Sulfur on the tin site in Sr₃SnS₄ (Pm3̄m) was studied in ML-r2SCAN+rVV10 with HSE06 band edges (remark: further charges may be stable), where its ε(0/-) − Ev equals 0.25 eV.

Within ML-DD-RSH-CAM, Ga on Ge's site in Al2GeO4F2 (Pnma) (remark: further charges may be stable) is found to have an ε(0/-) − Ev of 3.21 eV.

Within ML-DD-RSH-CAM, substitutional magnesium on the indium site in AgIn₂PSe₂ (I4̄m2) (remark: further charges may be stable) is found to have an ε(0/-) − Ev of 0.07 eV.

Substitutional nitrogen on the oxygen site in SrMoSe₂O₈ (R3c) was studied in ML-HSE06 (remark: further charges may be stable), where its ε(0/-) − Ev equals 1.91 eV.

Within ML-DD-RSH-CAM, substitutional carbon on the nitrogen site in SrMg₃TiN₄ (I4₁/a) (remark: further charges may be stable) is found to have an ε(0/-) − Ev of 1.78 eV.

Substitutional nitrogen on the oxygen site in barium disilicate (BaSi₂O₅) (C2/c) was studied in ML-HSE06 (remark: further charges may be stable), where its ε(0/-) − Ev equals 2.59 eV.

Substitutional tin on the bismuth site in LiMgHgBi (F4̄3m) was studied in ML-DD-RSH-CAM (remark: further charges may be stable), where its ε(0/-) − Ev equals 0.00 eV.

Substitutional vanadium on the tantalum site in tantalum(V) oxide (Ta₂O₅) (Cm) was studied in ML-HSE06 (remark: further charges may be stable), where its ε(0/-) − Ev equals 2.45 eV.

A vacancy on the tantalum sublattice in alumotantite (aluminium tantalate) was studied in ML-HSE06 (remark: further charges may be stable), where its ε(0/-) − Ev equals 1.70 eV.

Substitutional nitrogen on the selenium site in V₂MgSiSe₄ (Pmn2₁) was studied in ML-r2SCAN with HSE06 band edges (remark: further charges may be stable), where its ε(0/-) − Ev equals 0.51 eV.

Within ML-HSE06, interstitial titanium in Y₂TiO₅ (Cmcm) (remark: further charges may be stable) is found to have an ε(0/-) − Ev of 4.59 eV.

Within ML-r2SCAN with HSE06 band edges, interstitial hydrogen in cuprite (dicopper oxide) (remark: further charges may be stable) is found to have an ε(0/-) − Ev of 1.45 eV.

Te on Ga's site in ZnGa2Te4 (I-4) was studied in ML-r2SCAN+rVV10 with HSE06 band edges (remark: further charges may be stable), where its ε(0/-) − Ev equals 1.02 eV.

Substitutional magnesium on the lanthanum site in SrLa₂O₄ (Fd3̄m) was studied in ML-HSE06 (remark: further charges may be stable), where its ε(0/-) − Ev equals 0.91 eV.

A vacancy on the silicon sublattice in Ag₂BeSiTeSe₃ (P1) was studied in ML-HSE06 (remark: further charges may be stable), where its ε(0/-) − Ev equals 1.07 eV.

Within ML-HSE06, a vacancy on the copper sublattice in Cu₂Al₂Se₃Zr (C2) (remark: further charges may be stable) is found to have an ε(0/-) − Ev of 0.13 eV.

Within ML-r2SCAN with HSE06 band edges, Li on Zn's site in AgZnPS4 (Pna21) (remark: further charges may be stable) is found to have an ε(0/-) − Ev of 0.45 eV.

Within ML-HSE06, Te vacancy in Ca3W2Si3Te12 (Ia-3d) (remark: further charges may be stable) is found to have an ε(0/-) − Ev of 0.95 eV.

Within ML-DD-RSH-CAM, a vacancy on the phosphorus sublattice in magnesium phosphide (Mg₃P₂) (Ia3̄) (remark: further charges may be stable) is found to have an ε(0/-) − Ev of 2.52 eV.

Within ML-DD-RSH-CAM, interstitial hydrogen in barium tungstate-II (remark: further charges may be stable) is found to have an ε(0/-) − Ev of 5.69 eV.

Within ML-r2SCAN with HSE06 band edges, boron on the germanium site in lanthanum borogermanate stillwellite (P3₁) (remark: further charges may be stable) is found to have an ε(0/-) − Ev of 1.58 eV.

Within ML-HSE06, a vacancy on the gold sublattice in Au₃Sn₂Si₃N₆ (I4̄3m) (remark: further charges may be stable) is found to have an ε(0/-) − Ev of 0.09 eV.

Within ML-r2SCAN with HSE06 band edges, F on S's site in NaSiAsS (R3m) (remark: further charges may be stable) is found to have an ε(0/-) − Ev of 1.35 eV.

Within ML-r2SCAN with HSE06 band edges, N on O's site in SrSnTeO6 (P312) (remark: further charges may be stable) is found to have an ε(0/-) − Ev of 3.08 eV.